Read every value below as a machine-learned estimate of what the stated method would give, not as a calculation or measurement. Some random noise has been added.

Applied to the interface between Au(111) and MoN-terminated δ-MoN-structured MoN(11-20) containing 7.2 Mg atoms per square nanometre (remark: not checked against measurements), ML-predicted r²SCAN gives the relaxed work of separation (cost per unit area of detaching the film, with the impurity on the more favourable face) as about 2.4 J/m2.
The value we adopt for the ML-predicted HSE06 E_b (positive means attraction) for neutral defects of a pair made of an O-site vacancy and Au in an interstitial position (V_O–Au_i) in cassiterite (SnO2) is 4.1 eV.
The table lists the ML-predicted HSE06 binding energy of the complex for neutral defects (energy released on pairing) for a Cl interstitial defect next to a B interstitial defect in cubic zinc telluride as 2.65 eV.
Modelling a film of Ir(111) on rhombohedral MoB2-structured MoB2(01-12) with 0.64 ML of Cl at the interface (remark: not checked against measurements) with ML-predicted r²SCAN, one finds that the work of adhesion (energy per area to part the interface into relaxed surfaces, leaving the impurity where the energy is lower) is 0.4 J/m2.
In the case of an overlayer of Al(111) on B-terminated aluminium diboride-structured HfB2(0001) with a sheet density of 8.4e14 S atoms per cm² at the buried interface (remark: not checked against measurements), the relaxed work of separation from ML-predicted r²SCAN is 0.9 J/m2.
We consider the bromine–beryllium complex (Br_Ge–Be_Ge) in diamond-cubic germanium (Fd-3m), for which the ML-predicted HSE06 binding energy (neutral defects, isolated defects minus complex) is 1.9 eV.
Entry for substitutional Br on the Ge site neighboring substitutional Cr on the Si site (BrGe–CrSi) in zinc-blende SiGe (atomically ordered alloy): ML-predicted HSE06 binding energy (positive if they attract) (between neutral defects) = 2.1 eV.
With exchange and correlation described by ML-predicted HSE06, the binding energy (positive if they attract) (between neutral defects) for W_i–H_i in 2H-MoS2 is 1.4 eV.
With exchange and correlation described by ML-predicted HSE06, the complex binding energy for neutral defects (positive if bound) for Co on Ge's site next to Sr on Ge's site in alpha-quartz GeO2 (P3121) is 2.14 eV.
The relaxed separation work (lower of the values for leaving the impurity on the film or on the substrate) that ML-predicted r²SCAN+rVV10 assigns to the NiAl(110)-on-γ-LiAlO2-structured LiAlO2(100) interface carrying Cl at an areal density of 7.0 nm^-2 (remark: this method failed a lab check: a work of adhesion's change between two substrates) is 0.3 J/m2.
With the ML-predicted r²SCAN functional, the dopant segregation energy (positive if the dopant prefers the semiconductor interior to every interface site) for the AuCu3 (relaxed from COD 9013496)/SiGe(100) heterointerface hosting the Nb interstitial (remark: an idealized interface) works out to about -1.0 eV.
With exchange and correlation described by ML-predicted r²SCAN, the interface segregation energy (lowest-energy interface site minus semiconductor bulk site) for an interface between MoSi2 and Ge(110) containing the Sn-on-Ge substitution (remark: an idealized interface) is about -0.2 eV.
Using ML-predicted HSE06, we find that the binding energy of the complex (energy released on pairing) for neutral pair from neutral constituents for a pair made of interstitial Hf and substitutional Li on the Si site in β-silicon nitride is about 8.87 eV.
Within the ML-predicted r²SCAN approximation, the dopant segregation energy for an interface between Ni2P (relaxed from COD 1537576) and Ge(111) containing the Zr interstitial (remark: an idealized interface) takes the value -4.2 eV.
At the ML-predicted HSE06 level, the complex binding energy (> 0 is attractive) for neutral defects for the (As_Ge + Ag_Ge) complex in zinc-blende Si0.5Ge0.5 (No. 216, ordered alloy) is 0.96 eV.
The neutral-state binding energy obtained with ML-predicted HSE06 for a complex of an adsorbed Cr atom and a single F adatom at nearest-neighbour separation in 1L MoSe2 is about 3.34 eV.
